# Values estimated by a neural network for materials that may not exist (not calculations)

- LaCd2Cl7 (P21), (102) surface: ML-r2SCAN+rVV10 specific surface energy 0.3 J m-2
- Rh₉Ca₄Si₅ (R-3m), (0001) surface: ML-r2SCAN meta-GGA specific surface energy 1.5 J m-2